Estimates for ideal, clean interfaces

Within surrogate r2SCAN+rVV10, CuScO2(10-10) [P63/mmc] on top of NaF(100) [Fm-3m] is found to have an interfacial work of separation of 0.6 J/m^2. Within surrogate r2SCAN+rVV10, the W(110)/Ga-ended Ti2GaC(0001) (211 MAX type) interface (remark: this method has passed no lab check, and failed one on pairs that react) is found to have an interfacial work of separation of 4.5 J/m^2. Within surrogate r2SCAN+rVV10, ZrIr3(111) [Pm-3m] on top of Cr3C2(001) [Pnma] is found to have an interfacial work of separation of 4.8 J/m^2. YZn(100) [Pm-3m] on top of LaMg3(100) [Fm-3m] was studied in surrogate r2SCAN+rVV10, where its interfacial work of separation equals 2.1 J/m^2.